# Learned estimates of DFT results for real and hypothetical materials

ML-r2SCAN+rVV10 with HSE06 band edges gives PdSe2 monolayer in contact with PtTe (remark: this method failed a lab check) a Schottky barrier to the conduction band of 1.10 eV. ML-r2SCAN+rVV10 gives two-layer NiPS3 (remark: this method failed a lab check) a work of separation W_sep of 0.276 J/m². ML-r²SCAN predicts that Na2IrF6 (space group P42/mnm) has a hole effective mass mp* of 14.7 m_e. ML-r2SCAN+rVV10 predicts that the (310) face of cubic Cu6SbAs (space group I2_13, No. 199) has a surface energy per unit area of 1.01 J/m². ML-r²SCAN predicts that the (010) face of orthorhombic SrMg2Sc (space group Cmcm, No. 63) has a surface energy per unit area of 0.54 J/m². ML-r2SCAN+rVV10 with HSE06 band edges predicts that PdS2 monolayer in contact with HfTe2 (remark: this method failed a lab check) has a Schottky barrier to the conduction band of 0.87 eV. ML-r2SCAN+rVV10 with HSE06 band edges predicts that WSSe monolayer (Se side down) in contact with Y(0001) (remark: this method failed a lab check) has a Schottky barrier to the conduction band of 0.64 eV. ML-r²SCAN predicts that cubic Li4CrO5 (space group Pa-3, No. 205) has an isotopically pure average lattice thermal conductivity at 300 K (r2SCAN, BTE) of 3.6 W/m·K. ML-r²SCAN gives Cd3Ta on an amorphous HfSiO4 substrate (remark: a learned potential made the glass; this method failed a lab check) a metal gate effective work function of 3.98 eV. ML-r²SCAN gives Ga2Fe6NiPd2 (space group P-62m) an enthalpy of formation of -0.12 eV/atom. ML-r2SCAN+rVV10 predicts that Ir(111) bonded to B-terminated AlB2(10−14) (remark: this method failed a lab check) has a W_sep of 4.07 J/m². ML-r²SCAN predicts that the (110) surface of Sr2AgSn (space group Fm-3m) has a surface energy per unit area of 0.55 J/m².